# Values estimated by a neural network for known or invented materials (not first-principles results)

Crystal; Space group; System; Functional; Tensile surface stress averaged over directions [N/m]
Ca₂Pt₂Si (calcium platinum silicide); Fdd2, orthorhombic; (010) slab; ML-r2SCAN; 1.21
wurtzite-stannite Ag₂ZnGeS₄; -; (230) slab; ML-r2SCAN; 0.08